Predictions of a model fitted to DFT for real and hypothetical materials.

ML-r2SCAN run on NiPt6Cu5 (P2/m) finished: hyperbolic bandwidth = 0.000 eV
ML-r2SCAN run on SrPtGe6 (P4/mmm) finished: hyperbolic bandwidth = 0.000 eV
ML-r2SCAN run on HfRhBiGe (Cmc2_1) finished: hyperbolic bandwidth = 0.000 eV
ML-r2SCAN run on SnGe2In (Cmcm) finished: hyperbolic bandwidth = 0.001 eV